Estimated by a model fitted to DFT

Ta2GaC (0001)/ZrMo2 (111) by estimated r²SCAN+rVV10 → work per unit area to separate the interface into two free surfaces 6.21 J/m2
Cmcm ScSi(010) on Im-3m Ta(110) by estimated r²SCAN+rVV10 → work per unit area to separate the interface into two free surfaces 3.18 J/m2